Learned estimates of DFT results for possibly hypothetical materials (not calculations)

amorphous Sn63Ge17In14Si6 oxide by ML-r²SCAN with HSE06's shift (remark: a learned potential made the glass; this method failed a lab check) → estimated Tauc gap 2.50 eV